Within ML-DFT-r2SCAN, Ba6Bi2SbP (P21/c) is found to have a clamped-ion dielectric permittivity ε(∞) of 8.4. Ac2SiO5 (#14) was studied in ML-r2SCAN and HSE06, where its clamped-ion dielectric permittivity ε(∞) equals 3.36. Mg2CdTe3 (Cc) was studied in ML-HSEsol, where its clamped-ion dielectric permittivity ε(∞) equals 5.61. Within ML-DFT-r2SCAN, CdCaI4 (#141) is found to have a clamped-ion dielectric permittivity ε(∞) of 3.89. CrLaCsGe3BO11 (#148) was studied in ML-DFT-r2SCAN, where its high-frequency dielectric constant ε_∞ (r2SCAN) equals 3.31. NiInCsSe3 (#63) was studied in ML-DFT-HSE06, where its clamped-ion dielectric permittivity ε(∞) equals 6.17. Within ML-DFT-r2SCAN, Ca6N3FBr2 (#164) is found to have a high-frequency dielectric constant ε_∞ (r2SCAN) of 4.37. InZnMgLiO4 (#119) was studied in ML-DFT-HSE06, where its clamped-ion dielectric permittivity ε(∞) equals 3.55. BiAgSeS (#55) was studied in ML-r2SCAN and r2SCAN+rVV10, where its clamped-ion dielectric permittivity ε(∞) equals 13.3. Within ML-PBEsol+U, Eu2BN2I (R-3m) is found to have a clamped-ion dielectric permittivity ε(∞) of 4.68. Within ML-r2SCAN+U and HSE06, Rh3FeCaSrO8 (#166) is found to have a clamped-ion dielectric permittivity ε(∞) of 5.37. La2MgS4 (#88) was studied in ML-DFT-r2SCAN, where its high-frequency dielectric constant ε_∞ (r2SCAN) equals 6.03. V4MnO12 (#2) was studied in ML-DFT-HSE06, where its clamped-ion dielectric permittivity ε(∞) equals 4.98. lead zirconate (#148) was studied in ML-DFT-HSE06, where its clamped-ion dielectric permittivity ε(∞) equals 4.28. ordered Ba0.75Sr0.25F2 (#139) was studied in ML-DFT-r2SCAN, where its clamped-ion dielectric permittivity ε(∞) equals 2.24. Within ML-DFT-HSE06, Cu6MnMg6SiO16 (#5) is found to have a clamped-ion dielectric permittivity ε(∞) of 4.19.